Estimated by a model fitted to DFT

| Compound | Symmetry | System | Method | Result |
|---|---|---|---|---|
| C-type Sc2O3 | - | As_Sc-Re_Sc pair | ML-predicted HSE06 | pair binding energy at total charge -1 1.42 eV |
| ZB InP | - | complex of Mn substituting for In and Se replacing a P atom | ML-estimated HSE06 | binding energy (positive if they attract) (Mn_In(-1) + Se_P(+1) → Mn_In–Se_P(0)) 0.59 eV |
| InGaZnO4 | P2/m | 1NN complex of a single Sb atom replacing Ga with Si occupying one O site, an ordered alloy | estimated HSE06 | binding energy (positive if they attract) (Fermi level at the valence band's top) -3.06 eV |
| quartz (SiO2) | P3221 | Lu on Si's site next to interstitial C | estimated HSE06 | binding energy (positive if they attract) (Lu_Si(-1) + C_i(-2) → Lu_Si–C_i(-3)) -0.53 eV |
| β-Si3N4 | - | substitutional Zr on the Si site as a nearest neighbour of the Ti-on-Si substitution | ML-estimated HSE06 | equilibrium binding energy at the conduction band's bottom -0.77 eV |
| cubic boron monoarsenide | - | complex formed by interstitial vanadium and carbon incorporated on the arsenic sublattice | estimated HSE06 | pair binding energy for Fermi level at the valence band maximum (positive means attraction) 1.04 eV |
| C | Fd-3m | Mg atom occupying a C site paired with Ti replacing a C atom | surrogate HSE06 | reaction energy gain for Mg_C(-1) + Ti_C(0) → Mg_C–Ti_C(-1) 2.84 eV |
| zinc-blende GaAs | - | scandium on the gallium site paired with zinc replacing a gallium atom | surrogate HSE06 | binding energy (positive if they attract) (between neutral defects) 0.01 eV |
| Hf0.5Zr0.5O2 in hafnia's polar orthorhombic form, with Hf and Zr in alternate (001) planes | - | Li on Zr's site next to a vacancy of Hf | ML-HSE06 | charge-conserving binding energy for Li_Zr(-3) + v_Hf(0) → Li_Zr–v_Hf(-3) 1.04 eV |
| alpha-quartz GeO2 | - | In at a site normally held by Ge immediately neighbouring F at a site normally held by O | ML-predicted HSE06 | energy lowering upon pairing, F_O(+1) + In_Ge(-1) → F_O–In_Ge(0) 1.63 eV |
| zinc-blende ZnS | - | Ga_Zn-Mn_Zn pair | ML-estimated HSE06 | binding energy of the +2 complex -0.28 eV |
| diamond cubic Si | Fd-3m | nearest-neighbour configuration of an interstitial K atom and an interstitial Li atom | ML-predicted HSE06 | charge-neutral pair binding energy -0.27 eV |
| β-Ga2O3 | - | Fe_Ga-F_i complex | ML-HSE06 | neutral complex dissociation energy 0.28 eV |
| α-GaN | - | Fe on Ga's site next to interstitial Ni | estimated HSE06 | fixed-charge binding energy (q = +2) 0.17 eV |
| bixbyite In2O3 | - | one C atom in place of a host O atom in the first coordination shell of substitutional Ta on the In site | ML-HSE06 | binding energy for E_F pinned at the host's own trapped hole's level -3.62 eV |
| α-Ge | - | complex of I on the Ge sublattice and the O interstitial at nearest-neighbour separation | ML-HSE06 | binding energy (attraction positive) for I_Ge(+3) + O_i(0) → I_Ge–O_i(+3) 0.15 eV |
| α-Al2O3 | - | nearest-neighbour configuration of a vacant O site and substitutional Sr on the Al site | estimated HSE06 | Fermi-level-dependent binding energy at mid-gap 2.44 eV |
| anatase TiO2 | - | nearest-neighbour pair of Br substituting for O and one I atom in place of a host O atom | surrogate HSE06 | charge-conserving binding energy for Br_O(+1) + I_O(+1) → Br_O–I_O(+2) -0.05 eV |
| hexagonal La2O3 | P-3m1 | first-neighbour pair formed by Zr on the La sublattice and the Mn_i defect | ML-estimated HSE06 | energy released by the reaction Zr_La(+1) + Mn_i(+3) → Zr_La–Mn_i(+4) 0.38 eV |
| zinc-blende ZnSe | F-43m | V_Se defect and Ga at a site normally held by Zn side by side | ML-predicted HSE06 | binding energy (attraction positive) for Ga_Zn(-1) + v_Se(0) → Ga_Zn–v_Se(-1) 1.36 eV |
| 4H-SiC | - | nearest-neighbor pair of interstitial N and substitutional Ta on the Si sublattice | surrogate HSE06 | binding energy (positive if they attract) (Ta_Si(0) + N_i(-1) → Ta_Si–N_i(-1)) 1.31 eV |
| 2H-WSe2 | - | Ta_W-Na_i pair | surrogate HSE06 | pair binding energy for a Fermi level at mid-gap 0.39 eV |
| bixbyite Y2O3 | - | interstitial C beside a Te_O substitution | ML-HSE06 | complex binding energy for total charge 0 0.81 eV |
| monoclinic HfO2 | - | B_Hf substitution paired with C in place of one Hf atom | ML-estimated HSE06 | stabilization energy of the pair in B_Hf(+1) + C_Hf(+1) → B_Hf–C_Hf(+2) 1.56 eV |
| zinc-blende SiGe | F-43m | Ta on the Ge sublattice in the first coordination shell of a single Ge vacancy, an ordered alloy | ML-HSE06 | energy gain upon Ta_Ge(+1) + v_Ge(-3) → Ta_Ge–v_Ge(-2) 1.32 eV |
| rhombohedral LaAlO3 | R-3c | interstitial Li next to interstitial vanadium (V, which isn't a vacancy) | estimated HSE06 | complex binding energy for Li<sub>i</sub><sup>+1</sup> + vanadium<sub>i</sub><sup>+1</sup> -> (Li<sub>i</sub>–vanadium<sub>i</sub>)<sup>+2</sup> (energy cost of separating the pair) 0.12 eV |
| MgO | Fm-3m | one P atom in place of a host Mg atom immediately neighbouring one Sc atom in place of a host Mg atom | ML-HSE06 | binding energy with the Fermi level at the valence band's top -0.93 eV |
| h-BN | P63/mmc | complex of As on the N site and Fe on the B site | ML-predicted HSE06 | reaction energy gain for As_N(+1) + Fe_B(0) → As_N–Fe_B(+1) 2.03 eV |
| zinc-blende GaP | F-43m | Ba on Ga's site next to Na on Ga's site | estimated HSE06 | E_B (neutral) 0.99 eV |
| orthorhombic Si2N2O | - | Al on the Si site next to Fe on the Si site | surrogate HSE06 | binding energy (positive if they attract) (Al_Si(-1) + Fe_Si(0) → Al_Si–Fe_Si(-1)) 0.3 eV |
| tetragonal rutile SnO2 | - | complex of B substituting for Sn and substitutional Ga on the Sn site at nearest-neighbour separation | ML-HSE06 | binding energy when E_F lies at mid-gap -0.12 eV |
| zinc-blende ZnTe | - | Ca_Zn substitutional defect paired with the Al_Zn substitutional defect at nearest-neighbour distance | estimated HSE06 | binding energy at E_F = the conduction band's bottom 0.09 eV |